Machine-learning estimates, not calculations

crystal	space group	system	method	remark	result
theta-aluminum oxide	-	B substitutional on Al paired with a K substitutional on Al (B(Al)–K(Al))	ML-predicted HSE	shallow levels aren't counted	transition level above valence band (+2/+1) 0.31 eV
monoclinic hafnia	-	Br substitutional on O paired with a Sr substitutional on Hf (Br(O)–Sr(Hf))	surrogate HSE	shallow levels aren't counted	transition level above valence band (+1/-1) 1.41 eV
diamond-cubic Ge	Fd-3m	Ga on Ge's site next to Mg on Ge's site	ML-estimated HSE	-	binding energy (positive if they attract) (Fermi level at the conduction band's bottom) -0.91 eV
anatase TiO2	I41/amd	B on Ti's site next to interstitial O	ML-predicted HSE	-	binding energy (positive if they attract) (B_Ti(-1) + O_i(+2) → B_Ti–O_i(+1)) 1.34 eV
monoclinic gallium(III) oxide	-	Mo substitutional on Ga paired with a N interstitial defect (Mo(Ga)–Nᵢ)	ML-HSE	shallow levels aren't counted	transition level above valence band (0/-1) 3.79 eV
rutile tin dioxide	-	In interstitial migration, 1+ charge state	ML-predicted r²SCAN	-	migration barrier 0.74 eV
α-quartz silica	-	B substitutional on Si paired with a Cu substitutional on Si (B(Si)–Cu(Si))	ML-estimated HSE	-	binding energy (positive if they attract) (B_Si(0) + Cu_Si(-1) → B_Si–Cu_Si(-1)) 1.49 eV
CuAu-I ordered InGaAs2	P-4m2	Ag on Ga's site next to Nb on Ga's site, an ordered alloy	ML-HSE	-	binding energy (positive if they attract) (Fermi level at mid-gap) 1.01 eV
4H-SiC	P63mc	S on Si's site next to Sb on Si's site	ML-predicted HSE	-	binding energy (positive if they attract) (S_Si(+1) + Sb_Si(+1) → S_Si–Sb_Si(+2)) -0.29 eV
YF3	Pnma	I migration by the vacancy mechanism, orthorhombic, on F's site, paired with a vacancy of F, charge +1	estimated r²SCAN	-	migration barrier 1.57 eV
silicon	-	Cl interstitial defect paired with a Fe interstitial defect (Clᵢ–Feᵢ)	surrogate HSE	-	binding energy (positive if they attract) (Cl_i(+1) + Fe_i(+1) → Cl_i–Fe_i(+2)) 0.01 eV
zinc oxide	-	Co interstitial defect paired with a Zn self-interstitial (Coᵢ–Znᵢ)	surrogate HSE	-	binding energy (positive if they attract) (Fermi level at the valence band's top) -1.7 eV
wurtzite BeO	P63mc	Fe on Be's site next to In on Be's site	ML-predicted HSE	-	binding energy (positive if they attract) (Fe_Be(-2) + In_Be(-1) → Fe_Be–In_Be(-3)) 0.11 eV
h-boron nitride	P6₃/mmc	Mo substitutional on B paired with a Ta substitutional on B (Mo(B)–Ta(B))	surrogate HSE	-	binding energy (positive if they attract) (Mo_B(0) + Ta_B(0) → Mo_B–Ta_B(0)) 1.48 eV
cadmium telluride	-	N interstitial migration, 2- charge state	ML-estimated r²SCAN	-	migration barrier 1.08 eV
gallium phosphide	-	La substitutional on Ga paired with a Ga-site vacancy (La(Ga)–V(Ga))	ML-estimated HSE	-	binding energy (positive if they attract) (Fermi level at mid-gap) 0.62 eV
sinoite (disilicon dinitride oxide)	-	Mg substitutional on Si paired with a N-site vacancy (Mg(Si)–V(N))	estimated HSE	shallow levels aren't counted	transition level above valence band (-1/-2) 5.17 eV
magnesium oxide	-	Cr interstitial migration, 2+ charge state	estimated r²SCAN	-	migration barrier 0.8 eV
Cu2O	Pn-3m	Ag migration by the interstitial mechanism, cuprite, charge +1	estimated r²SCAN	-	migration barrier 0.42 eV
zircon-type ZrSiO₄	-	Ti substitutional on Zr paired with a W substitutional on Zr (Ti(Zr)–W(Zr))	estimated HSE	shallow levels aren't counted	transition level above valence band (-1/-2) 5.73 eV
ordered Hf₀.₅Zr₀.₅O₂	Pc	Sc substitutional on Zr paired with a K interstitial defect (Sc(Zr)–Kᵢ), an ordered alloy	ML-predicted HSE	-	binding energy (positive if they attract) (Fermi level at the conduction band's bottom) 0.13 eV
wurtzite AlN	P63mc	As on Al's site next to interstitial H	ML-estimated HSE	-	binding energy (positive if they attract) (As_Al(-2) + H_i(-1) → As_Al–H_i(-3)) -0.24 eV
gallium nitride	-	Al substitutional on Ga paired with a W substitutional on Ga (Al(Ga)–W(Ga))	ML-estimated HSE	shallow levels aren't counted	transition level above valence band (+3/+2) 1.2 eV
cubic GaAs	-	Al on Ga's site next to Br on As's site	surrogate HSE	-	binding energy (positive if they attract) (Fermi level at mid-gap) 0.07 eV
tungstenite (tungsten disulfide)	P6₃/mmc	N substitutional on S paired with a Sn substitutional on W (N(S)–Sn(W))	ML-estimated HSE	shallow levels aren't counted	transition level above valence band (-1/-2) 0.7 eV
monoclinic zirconium dioxide	-	Te interstitial migration, 6+ charge state	estimated r²SCAN	-	migration barrier 2.6 eV
C	Fd-3m	Be on C's site next to Li on C's site	ML-HSE	-	binding energy (positive if they attract) (Be_C(-1) + Li_C(0) → Be_C–Li_C(-1)) 4.47 eV
zinc-blende ZnS	F-43m	F on S's site next to Sn on Zn's site	surrogate HSE	-	binding energy (positive if they attract) (between neutral defects) 1.5 eV
zinc-blende Si₀.₅Ge₀.₅	F4̄3m	Sn substitutional on Ge paired with a Na interstitial defect (Sn(Ge)–Naᵢ), an ordered alloy	surrogate HSE	-	binding energy (positive if they attract) (Sn_Ge(0) + Na_i(+1) → Sn_Ge–Na_i(+1)) 0.11 eV
hafnium silicate	I4₁/amd	As substitutional on Hf paired with a Zr substitutional on Hf (As(Hf)–Zr(Hf))	ML-HSE	-	binding energy (positive if they attract) (As_Hf(+1) + Zr_Hf(0) → As_Hf–Zr_Hf(+1)) 0.01 eV